Approximate values from a learned model for possibly hypothetical materials (not calculations)

Calculations on Lu5Gd3O12 [R-3] (temperature: 300) with ML-r2SCAN yield an isotropic average of the lattice thermal conductivity tensor at 300 K without isotopic disorder (phonon Boltzmann equation, r2SCAN meta-GGA) of 10.2 W/(m·K).
With ML-r2SCAN, we obtain for the (10-10) Ta6Ba3Si4O26 surface [P-62m] (from the bulk band edges) an E_vac − E_VBM of 7.76 eV.
Calculations on KSr3SbTe2 [R3] with ML-HSE06 yield a predicted E_g of 2.33 eV.
Calculations on the (211) surface of Sr4Te3 [I-43d] with ML-r2SCAN yield an energy of chlorine adsorption with the regularized-restored SCAN (r²SCAN) functional of -3.44 eV.
With ML-r²SCAN+rVV10, we obtain for a-Si0.67B0.25Al0.08O1.12N0.48 (remark: a learned potential made the glass) a formation energy per atom of -2.23 eV atom⁻¹.
With ML-r2SCAN, we obtain for the (112) surface of Ba3SrTi4O12 [I4mm] an E_vac − E_VBM of 5.98 eV.
Calculations on zinc aluminate (001) with a potassium(110) overlayer with ML-r²SCAN+rVV10 with HSE06 band edges yield an electron barrier height of 1.05 eV.
Calculations on the β-Al0.25In0.5Ga1.25O3/β-In0.25Al0.75GaO3 heterojunction on β-Ga2O3(−201) with an ML model of a dielectric-dependent hybrid with spin–orbit coupling (remark: this method failed a lab check) yield a valence band lineup (β-Al0.25In0.5Ga1.25O3 measured from β-Al0.75In0.25GaO3) of 0.33 eV.
Calculations on the (10-14) Tl2TiB2O6 surface [R-3m] with ML-r2SCAN yield a surface formation energy of 0.36 J/m².
With ML-r2SCAN, we obtain for the (101) SnPd14Y surface [P4/mmm] a work function of 4.61 eV.
With ML-r2SCAN, we obtain for Co75B19Si6 metallic glass (remark: a learned potential made the glass) a formation energy per atom of -0.01 eV atom⁻¹.
Calculations on P42/mnm tin dioxide (100) contacted by P6/mmm tantalum diboride (10-11) with ML-r²SCAN+rVV10 with HSE06 band edges (remark: this method failed a lab check) yield an electron barrier height of -0.35 eV.
With ML-r2SCAN, we obtain for InCdTi2YLa3 [Cmcm] a Drude plasma frequency of 1.84 eV.
Calculations on a-ZrO2-Al2O3-Sc2O3 (molar ratio 66.7:26.7:6.7) with ML-r²SCAN+rVV10 (remark: a learned potential made the glass) yield a material density of 4.56 g/cm3.
With ML-r²SCAN+rVV10, we obtain for CrCo6Ni2Pt8W7 [P4mm] a bulk elastic modulus of 274 GPa.
With ML-r2SCAN, we obtain for a-As43Se41Ge16 (remark: a learned potential made the glass) a static k value of 11.6.